ML-r2SCAN meta-GGA gives Al2TeSe2 in Cmc21, no. 36 a bulk elastic modulus of 29.9 GPa.
ML-r2SCAN+rVV10 predicts that amorphous Hf60La25Sc15 oxide (remark: a learned potential made the glass) has a mass density of 7.85 g/cm³.
ML-HSE06 hybrid DFT predicts that H vacancy in RbAsH2Cl8 in P-1 (remark: further charges may be stable) has a (0/-1) charge transition level above the VBM of 2.10 eV.
ML-r2SCAN+rVV10 with HSE06 band edges gives the BaCO3(101)/Bi2Se3(0001) heterojunction a band offset VBM(BaCO3) − VBM(Bi2Se3) of -0.80 eV.
ML-r2SCAN meta-GGA gives W7Bi8O24 in Pm-3m, no. 221 an enthalpy of formation of -1.65 eV atom⁻¹.
ML-HSE06 hybrid DFT gives Yb10O11F9 in P1, no. 1 a predicted band gap of 3.29 eV.
ML-r2SCAN meta-GGA gives Li4Ba6Mg2NF17 in Cmmm, no. 65 an ε_elec from r2SCAN of 2.69.
ML-r2SCAN+rVV10 with HSE06 band edges predicts that a Pd(111) contact to monolayer PtSe2 (remark: this method failed a lab check) has an n-type barrier height of 1.15 eV.
ML-HSE06 hybrid DFT predicts that KMgUCl6 in C222, no. 21 has an electronic dielectric constant of 2.69.
ML-r2SCAN with HSE06 band edges gives a v_O center in Sr7Ti(BO3)6 in R-3, no. 148 (remark: further charges may be stable) a (0/-1) charge transition level above the VBM of 4.51 eV.
ML-r2SCAN meta-GGA gives melt-quenched amorphous Zr57Ti43 (remark: a learned potential made the glass) a mass density of 5.82 g/cm³.
ML-r2SCAN+rVV10 and HSE06 gives InTi7Si8O28 in C2, no. 5 an electronic dielectric constant of 3.53.
ML-r2SCAN meta-GGA gives PdCoZn6 in Fmmm, no. 69 a predicted band gap of 0.00 eV.
ML-r2SCAN meta-GGA predicts that amorphous Zr55Al30Sc15 oxide (remark: a learned potential made the glass) has a static dielectric constant ε0 of 18.9.
an ML model of a dielectric-dependent hybrid+SOC gives β-Al0.25In0.5Ga1.25O3/β-Ga2O3, coherently strained to (010)-oriented β-Al0.25Ga1.75O3 (remark: this method failed a lab check) a band offset VBM(β-Al0.25In0.5Ga1.25O3) − VBM(β-Ga2O3) of 0.18 eV.
ML-r2SCAN meta-GGA gives NiMgAsO4 in I-4, no. 82 a hole mass of 10.8 m0.
ML-HSE06+SOC gives In0.125Ga0.875As/Zn0.6875Mg0.3125S0.875Se0.125 on GaAs(001) (remark: this method failed a lab check) a band offset CBM(Zn0.6875Mg0.3125S0.875Se0.125) − CBM(In0.125Ga0.875As) of 0.41 eV.
ML-r2SCAN+rVV10 gives amorphous Hf62Ni27Ta11 oxide (remark: a learned potential made the glass) a Young's modulus (Y) of 137 GPa.
ML-r2SCAN+rVV10 gives BaCa3(PO4)2(SeO4) in P-3, no. 147 an enthalpy of formation of -2.78 eV atom⁻¹.
ML-r2SCAN+U predicts that SrMnV4O10 in C2/c, no. 15 has a CBM effective mass of 8.9 m0.
ML-r2SCAN meta-GGA predicts that a-HfO2 with a crystalline MoWC2 overlayer, with 7 interfacial O atoms per nm² (remark: a learned potential made the glass; this method failed a lab check) has an effective work function of 4.53 eV.
ML-HSE06 hybrid DFT gives glassy (Al2O3)0.91(Ta2O5)0.09 (remark: a learned potential made the glass) a predicted electronic band gap taking tail states into account of 5.22 eV.
ML-r2SCAN meta-GGA gives Li2TiMnAs2Ir6 in Fm-3m, no. 225 a bulk elastic modulus of 224 GPa.
ML-r2SCAN meta-GGA gives Ho4Sb3Se in Pmmm a bulk resistivity at room temperature of 22.2 uOhm cm.